Output of a DFT surrogate for real and hypothetical materials.

Calculations on amorphous SnO$_2$-In$_2$O$_3$-GeO$_2$ (molar ratio 50.6:23.5:25.9) with ML-r2SCAN+rVV10 (remark: a learned potential made the glass) yield a ΔE$_f$ of -1.8 eV atom⁻¹.
Calculations on CsSc$_3$Ta$_2$W$_2$O$_{16}$ [C2/c, monoclinic] with ML-HSE06 yield a predicted bandgap of 4.8 eV.
With ML-HSE06, we obtain for C$_2$H$_5$NiO$_4$P [P2$_1$/c, monoclinic] a predicted bandgap of 5.4 eV.
Calculations on amorphous Al$_2$O$_3$-In$_2$O$_3$-Ta$_2$O$_5$-SiO$_2$ (molar ratio 29.5:29.5:19.6:21.4) with ML-r2SCAN+rVV10 (remark: a learned potential made the glass) yield a volumetric mass density of 5.7 g/cm^3.
With ML-r2SCAN+rVV10 with HSE06 band edges, we obtain for F$_{S}$ in CdZnS$_2$ [I-42d, tetragonal] (remark: further charges may be stable) a charge-state transition level (0/-) referenced to the VBM of 2.3 eV.
With ML-r²SCAN, we obtain for Hf$_2$ZrPd$_4$As$_4$ [Pm, monoclinic] a shear elastic modulus of 56 GPa.
With ML-BEEF-vdW, on RPBE's structures, we obtain for a (310)-oriented surface of NiRh$_2$Ir$_8$ [C2/m, monoclinic] a BEEF-vdW-computed energy of adsorption for CO of -2.0 eV.
Calculations on Fe$_3$GeAs [R-3m, rhombohedral] with ML-r2SCAN+rVV10 yield a bulk elastic modulus of 109 GPa.